Machine-learning estimates:

Mn5Pd6Si [Cmmm] by ML-r2SCAN → density of states at the Fermi level 0.314 per eV per atom
SnRh4Ge2 [R-3m] by ML-r2SCAN → density of states at the Fermi level 0.333 per eV per atom
FeCo2Pt2 [Cmcm] by ML-r2SCAN → density of states at the Fermi level 0.569 per eV per atom
BaMg2Ir2 [I4/mmm] by ML-r2SCAN → density of states at the Fermi level 0.160 per eV per atom
SrAgAuZn [R3m] by ML-r2SCAN → density of states at the Fermi level 0.396 per eV per atom
Y3Co2PdSn3 [P-62m] by ML-r2SCAN → density of states at the Fermi level 0.421 per eV per atom
ZrTi2Nb3 [P4/mmm] by ML-r2SCAN → density of states at the Fermi level 1.43 per eV per atom
Pt6Zn2B [Fm-3m] by ML-r2SCAN → density of states at the Fermi level 0.557 per eV per atom